Estimates for ideal, clean interfaces

Crystal	Functional	Remark	Result
rock-salt NdSb(100) deposited on tetragonal NbTe4(110)	ML-estimated r²SCAN+rVV10	-	separation work 0.7 J/m²
Y2SiO5(001)/In(101) interface	ML-estimated r²SCAN+rVV10	this method failed a lab check: a work of adhesion's change between two substrates	ideal work of separation (W_sep) 0.8 J/m²
D03 LaMg3(110) deposited on tetragonal TiAlN2(001) [rock salt (100)]	ML-estimated r²SCAN+rVV10	-	separation work 1.7 J/m²
rhombohedral Bi3Se4(0001) deposited on rhombohedral Ba3As2O8(0001)	ML-estimated r²SCAN+rVV10	this method failed a lab check: work of separation	separation work 0.2 J/m²
Pm-3m YAg(100) on Pnma SrNbO3(101)	ML-estimated r²SCAN+rVV10	-	separation work 2.3 J/m²
P6/mmm YB2(10-11) on Fm-3m Ir2P(111)	ML-estimated r²SCAN+rVV10	-	separation work 3.5 J/m²
Fm-3m ThO2(110) on R-3m Ba2NF(10-14)	ML-estimated r²SCAN+rVV10	-	separation work 1.3 J/m²
cubic CoSi(110) deposited on rhombohedral KDyS2(10-14)	ML-estimated r²SCAN+rVV10	this method failed a lab check: work of separation	separation work 0.9 J/m²
cubic SrMg(100) deposited on cubic Ge(100)	ML-estimated r²SCAN+rVV10	this method failed a lab check: work of separation	separation work 2.8 J/m²
tetragonal Zr2Ni(101) deposited on rutile IrO2(110)	ML-estimated r²SCAN+rVV10	-	separation work 5.7 J/m²
cubic LaZn(110) deposited on cubic Y2Ti2O7(110)	ML-estimated r²SCAN+rVV10	this method failed a lab check: work of separation	separation work 1.7 J/m²
tetragonal Hf5Te4(110) deposited on cubic HfPdSn(110)	ML-estimated r²SCAN+rVV10	this method failed a lab check: work of separation	separation work 1.6 J/m²
cubic CoSi2(110) deposited on rock-salt NdTe(100)	ML-estimated r²SCAN+rVV10	-	separation work 1.8 J/m²
I41/amd ScVO4(100) on Fm-3m Mg2Ge(110)	ML-estimated r²SCAN+rVV10	-	separation work 1.3 J/m²
F-43m BeTe(110) on Fm-3m K2Te(111)	ML-estimated r²SCAN+rVV10	-	separation work 0.2 J/m²
cubic SrS(100) deposited on tetragonal AlInAs2(100) [zincblende (110)]	ML-estimated r²SCAN+rVV10	-	separation work 0.4 J/m²
orthorhombic Ba2ZnSb2(010) deposited on hexagonal CdS(11-20)	ML-estimated r²SCAN+rVV10	-	separation work 0.9 J/m²
W2B(101)/Ti(0001) interface	ML-estimated r²SCAN+rVV10	this method has passed no lab check, and failed one on pairs that react	ideal work of separation (W_sep) 5.8 J/m²
cubic ZrIr3(100) deposited on fcc Pb(110)	ML-estimated r²SCAN+rVV10	-	separation work 3.1 J/m²
AlB2-type ThNi2(10-10) deposited on cubic Ba3SnO(110)	ML-estimated r²SCAN+rVV10	-	separation work 1.5 J/m²
cubic LaRu2(110) deposited on cubic La2Hf2O7(110)	ML-estimated r²SCAN+rVV10	this method failed a lab check: work of separation	separation work 1.3 J/m²
Cm AlGa3N4(010) [wurtzite (11-20)] on Pnma Sr2Sn(100)	ML-estimated r²SCAN+rVV10	-	separation work 1.2 J/m²
WC-type ZrTe(11-20) deposited on orthorhombic RuSb2(010)	ML-estimated r²SCAN+rVV10	this method failed a lab check: work of separation	separation work 1.3 J/m²
orthorhombic AuSn4(110) deposited on hexagonal InGaO3(10-12)	ML-estimated r²SCAN+rVV10	this method failed a lab check: work of separation	separation work 1.2 J/m²